Machine-learning estimates, not calculations

[ML-predicted HSE06] molybdenite (MoS2) [P6_3/mmc, hexagonal], C–Li defect pair (C(Mo)–Li(Mo)): E_bind (C(Mo) (q = -1) + Li(Mo) (q = -1) → (C(Mo)-Li(Mo)) (q = -2), isolated defects minus complex) = 1.08 eV
[ML-estimated HSE06] zinc blende CdTe, C–Cr defect pair (C(Te)–Cr(i)): E_bind (C(Te) (q = 0) + Cr(i) (q = +2) → (C(Te)-Cr(i)) (q = +2), isolated defects minus complex) = 0.89 eV
[ML-HSE06] rhombohedral LaAlO3, Nb–Li defect pair (Nb(Al)–Li(i)) (remark: shallow levels aren't counted): (2+/3+) thermodynamic transition level above the valence band edge = 3.63 eV
[surrogate HSE06] 4H-SiC [P6_3mc, hexagonal], As–Au defect pair (As(C)–Au(C)): E_bind (Fermi energy at the conduction band edge, isolated defects minus complex) = 1.03 eV
[estimated HSE06] InGaZnO4 [P2/m, monoclinic], As–Sn defect pair (As(Zn)–Sn(Ga)), chemically ordered alloy: E_bind (As(Zn) (q = +1) + Sn(Ga) (q = +1) → (As(Zn)-Sn(Ga)) (q = +2), isolated defects minus complex) = -0.27 eV
[ML-estimated HSE06] c-BN, Ba–Ge defect pair (Ba(B)–Ge(B)) (remark: shallow levels aren't counted): (1+/2+) thermodynamic transition level below the conduction band edge = 4.94 eV
[ML-estimated r²SCAN] orthorhombic Si2N2O, migration of the Ag interstitial, -1 charge state: migration barrier = 0.58 eV
[ML-HSE06] corundum (Al2O3), Re–W defect pair (Re(Al)–W(Al)): E_bind (Re(Al) (q = 0) + W(Al) (q = 0) → (Re(Al)-W(Al)) (q = 0), isolated defects minus complex) = 1.01 eV
[ML-predicted HSE06] HfO2 [Pca21], Be on Hf's site next to interstitial Co (remark: shallow levels aren't counted): (2−/1−) thermodynamic transition level above the valence band edge = 4.82 eV
[estimated HSE06] β-Si3N4 [P63/m], S on N's site next to S on N's site: E_bind (S(N) (q = -1) + S(N) (q = +1) → (S(N)-S(N)) (q = 0), isolated defects minus complex) = 1.17 eV
[surrogate HSE06] wurtzite GaN [P6_3mc, hexagonal], Cl–Cr defect pair (Cl(N)–Cr(i)): E_bind (Cl(N) (q = +2) + Cr(i) (q = +2) → (Cl(N)-Cr(i)) (q = +4), isolated defects minus complex) = -1.86 eV
[ML-HSE06] monoclinic Ga2O3, Si–Te defect pair (Si(Ga)–Te(O)): E_bind (Si(Ga) (q = +1) + Te(O) (q = 0) → (Si(Ga)-Te(O)) (q = +1), isolated defects minus complex) = -0.17 eV